Estimated by a model fitted to DFT

ML-HSE06 predicts that the O_{N}-Ni_{i} complex in boron nitride [No. 216] (remark: shallow levels aren't counted) has a charge-state transition level (−1/0) under the CBM of 1.36 eV.